Estimates, from a fitted model

Columns: ML-estimated tensile modulus [GPa]; ML-estimated formation enthalpy [eV atom⁻¹]; ML-estimated thermal conductivity λ [W/(m K)]; ML-estimated bulk modulus [GPa]; ML-estimated highest Raman-active frequency [cm⁻¹]
NbN0.9016S0.0784 = 369, -1.14, 17.4, 278, 636
W5Ge3 = 284, 0.03, 8.8, 261, 310
Mn6Ni16Ga7 (No. 225) = 123, -0.33, 22.3, 140, 260
I7Fe6 = 27.5, -0.28, 1.57, 20.3, 247
Y5BO9 = 175, -3.77, 3.36, 155, 1049
Sc2Zr3Ba2N3 = 118, -1.12, 8.1, 80, 492
Si0.85Ga0.15C1.017Ge0.015 = 404, -0.29, 83, 208, 911
Lu2Rh7Re3 = 241, -0.40, 15.9, 227, 271